{"formula": "rhodium(100)/1L-SnS", "xc": "ML-r2SCAN+rVV10 with HSE06 band edges", "remark": "this method failed a lab check", "electron barrier [eV]": 0.62}
{"formula": "iridium(111)/1L-TiS₃", "xc": "ML-r2SCAN+rVV10 with HSE06 band edges", "remark": "this method failed a lab check", "electron barrier [eV]": 0.16}
{"formula": "rhodium ditelluride/1L-InSe", "xc": "ML-r2SCAN+rVV10 with HSE06 band edges", "remark": "this method failed a lab check", "electron barrier [eV]": 0.86}
{"formula": "arsenic(01-12)/1L-α-In₂Se₃ (octahedral indium down)", "xc": "ML-r2SCAN+rVV10 with HSE06 band edges", "remark": "this method failed a lab check", "electron barrier [eV]": -0.33}
{"formula": "iridium ditelluride/1L-PtSe₂", "xc": "ML-r2SCAN+rVV10 with HSE06 band edges", "remark": "this method failed a lab check", "electron barrier [eV]": 0.81}
{"formula": "antimony(01-12)/1L-h-BN", "xc": "ML-r2SCAN+rVV10 with HSE06 band edges", "remark": "this method failed a lab check", "electron barrier [eV]": 3.00}
{"formula": "monolayer phosphorene on TaS2", "xc": "ML-r2SCAN+rVV10 with HSE06 band edges", "remark": "this method failed a lab check", "electron barrier [eV]": 1.36}
{"formula": "tin(101)/1L-SnS₂", "xc": "ML-r2SCAN+rVV10 with HSE06 band edges", "remark": "this method failed a lab check", "electron barrier [eV]": 0.19}
{"formula": "vanadium disulfide/1L-PtTe₂", "xc": "ML-r2SCAN+rVV10 with HSE06 band edges", "remark": "this method failed a lab check", "electron barrier [eV]": 0.91}
{"formula": "platinum ditelluride/1L-phosphorene", "xc": "ML-r2SCAN+rVV10 with HSE06 band edges", "remark": "this method failed a lab check", "electron barrier [eV]": 0.53}
{"formula": "monolayer BiOCl on Ti3C2Cl2", "xc": "ML-r2SCAN+rVV10 with HSE06 band edges", "remark": "this method failed a lab check", "electron barrier [eV]": -0.02}
{"formula": "monolayer TiS3 on W(110)", "xc": "ML-r2SCAN+rVV10 with HSE06 band edges", "remark": "this method failed a lab check", "electron barrier [eV]": -0.06}
{"formula": "monolayer ZrS2 on Ti3C2Cl2", "xc": "ML-r2SCAN+rVV10 with HSE06 band edges", "remark": "this method failed a lab check", "electron barrier [eV]": 0.25}
{"formula": "monolayer phosphorene on VSe2", "xc": "ML-r2SCAN+rVV10 with HSE06 band edges", "remark": "this method failed a lab check", "electron barrier [eV]": 1.17}
{"formula": "tantalum carbide (100)/1L-SnS₂", "xc": "ML-r2SCAN+rVV10 with HSE06 band edges", "remark": "this method failed a lab check", "electron barrier [eV]": 0.14}
{"formula": "Nb₂CS₂/1L-BiOBr", "xc": "ML-r2SCAN+rVV10 with HSE06 band edges", "remark": "this method failed a lab check", "electron barrier [eV]": 0.86}